Machine-learning estimates, not calculations

With estimated HSE06, we obtain for the Zn-on-Si substitution directly beside the Zr_Si substitutional defect in alpha-quartz SiO2 (space group P3221) (remark: shallow levels aren't counted) a location of ε(+1/0) above the valence band edge of 0.12 eV. With ML-HSE06, we obtain for Be on Ti's site next to La on Ti's site in anatase TiO2 a fixed-charge binding energy for Be_Ti(0) + La_Ti(-1) → Be_Ti–La_Ti(-1) of 1.24 eV.